Q: What does ML-r²SCAN+rVV10 with HSE06 band edges give for a VN (100)/GeS (100) stack (remark: this method failed a lab check)?
A: The n-type SBH is 0.38 eV.

Q: What does ML-r²SCAN+rVV10 with HSE06 band edges give for R-3m SrSn2As2(0001) on F-43m GaN(110) (remark: this method failed a lab check)?
A: The n-type SBH is 0.89 eV.

Task: estimate the ML-r²SCAN+rVV10 with HSE06 band edges result for an Al (100)/Rh2O3 (100) stack (remark: this method failed a lab check).
Answer: n-type SBH 0.90 eV

Task: estimate the ML-r²SCAN+rVV10 with HSE06 band edges result for a Cu (111)/PrSF (001) stack (remark: this method failed a lab check; 4f levels left out).
Answer: n-type SBH -0.19 eV

Q: What does ML-r²SCAN+rVV10 with HSE06 band edges give for a TmAu (111)/GaSb (110) stack (remark: this method failed a lab check; 4f levels left out)?
A: The n-type SBH is 0.54 eV.

Q: What does ML-r²SCAN+rVV10 with HSE06 band edges give for P6/mmm ZrB2(11-20) on P4mm PbTiO3(100) (remark: this method failed a lab check)?
A: The n-type SBH is 0.48 eV.

Task: estimate the ML-r²SCAN+rVV10 with HSE06 band edges result for a cubic NbN (100)/TiO2 (101) (I41/amd) stack (remark: this method failed a lab check).
Answer: n-type SBH 0.12 eV

Q: What does ML-r²SCAN+rVV10 with HSE06 band edges give for a Pd2Si (11-21)/Ho2O2Se (01-11) stack (remark: this method failed a lab check; 4f levels left out)?
A: The n-type SBH is 1.49 eV.

Q: What does ML-r²SCAN+rVV10 with HSE06 band edges give for a NiSb2 (010)/ZnSiN2 (010) stack (remark: this method failed a lab check)?
A: The n-type SBH is 2.35 eV.

Q: What does ML-r²SCAN+rVV10 with HSE06 band edges give for a Hf2Ge (211)/SrY2O4 (001) stack (remark: this method failed a lab check)?
A: The n-type SBH is 1.05 eV.

Q: What does ML-r²SCAN+rVV10 with HSE06 band edges give for a Nb4N5 (001)/tetragonal HfO2 (001) stack (remark: this method failed a lab check)?
A: The n-type SBH is 1.63 eV.

Q: What does ML-r²SCAN+rVV10 with HSE06 band edges give for a WN (0001)/MgTe (10-10) stack (remark: this method failed a lab check)?
A: The n-type SBH is 1.37 eV.

Task: estimate the ML-r²SCAN+rVV10 with HSE06 band edges result for a ScAs (100)/Sr2Si (001) stack (remark: this method failed a lab check).
Answer: n-type SBH 0.64 eV

Q: What does ML-r²SCAN+rVV10 with HSE06 band edges give for Pm-3m AuZn(100) on R-3m Sb2Te3(0001) (remark: this method failed a lab check)?
A: The n-type SBH is -0.25 eV.

Task: estimate the ML-r²SCAN+rVV10 with HSE06 band edges result for a Pd5B2 (201)/AgAlTe2 (110) stack, coincidence cell 2 (remark: this method failed a lab check).
Answer: n-type SBH 1.21 eV

Task: estimate the ML-r²SCAN+rVV10 with HSE06 band edges result for a HfN (100)/BeO (11-20) stack (remark: this method failed a lab check).
Answer: n-type SBH 3.99 eV